Surrogate-model predictions

## bcc molybdenum, diffusion of the Br$_{Mo}$-V$_{Mo}$ complex
surrogate r²SCAN results
migration barrier: 1.47 eV